Every entry in this file is a machine-learned estimate of what the listed functional would return, not a calculated or measured result. Some random noise has been added.

Within the ML-DFT (r2SCAN) approximation, the best-site segregation energy for substitutional Se where Pd2Si (Fe2P type) meets Ge(111) (remark: an idealized interface) takes the value -2.29 eV.
Applied to a nitrogen–chromium defect pair (N_Ge–Cr_i) in zinc-blende Si0.5Ge0.5 (F-43m, ordered alloy), ML-hybrid DFT (HSE06) gives the E_b (neutral pair from neutral constituents, positive if bound) as about 2.6 eV.
According to ML-DFT (r2SCAN), the bulk-to-interface segregation energy for an interstitial Cu atom at the interface of Zr3Si2 on Ge(110) (remark: an idealized interface) equals -1.7 eV.
The minimum segregation energy (interface minus semiconductor interior, at the most favourable site) that ML-DFT (r2SCAN) assigns to an extra Zn atom between lattice sites at the boundary between SiGe(110) and a film of Ru2Si (remark: an idealized interface) is -1.85 eV.
System: Au(111) on zircon-structured YVO4(100) with Cl at a dose of 4.5e14 cm^-2 where the two meet (remark: not checked against measurements); functional: ML-DFT (r2SCAN); film-substrate work of separation (including relaxation, with the impurity remaining on the surface where it is more stable): 0.2 J/m².
Note on the interface between Cu(001) and Al2O3(0001) (corundum type) containing 6.8 atoms/nm² of Ti (remark: not checked against measurements): relaxed adhesion energy (work per area to split the interface, minimized over which surface keeps the impurity) with ML-DFT (r2SCAN) is 2.6 J/m².
The value we adopt for the ML-hybrid DFT (HSE06) binding energy Eb (neutral pair from neutral constituents, positive = bound) of a nearest-neighbor Zr_Ge–In_Ge pair in zinc-blende SiGe (F-43m, ordered alloy phase) is 0.6 eV.
The ML-hybrid DFT (HSE06) E_bind for neutral pair from neutral constituents (> 0 is attractive) for a complex of an Ag interstitial and a S interstitial in zincblende SiGe (F-43m, an ordered alloy) is about 1.10 eV.
We consider Mg on Ge(100) with substitutional B on the Ge site at the interface (remark: an idealized interface), for which the ML-DFT (r2SCAN) interfacial segregation energy (energy at the preferred interface site, taking the semiconductor interior as zero) is -0.27 eV.
The ML-hybrid DFT (HSE06) data give the binding energy Eb for neutral defects (positive means attraction) for S on O's site next to interstitial Nb in MgO (Fm-3m) as about 0.97 eV.
ML-hybrid DFT (HSE06) | Li on Ge's site next to vanadium on Ge's site in zinc-blende SiGe (F-43m, an ordered alloy) | complex binding energy (neutral pair from neutral constituents, energy cost of separating the pair) | 1.4 eV
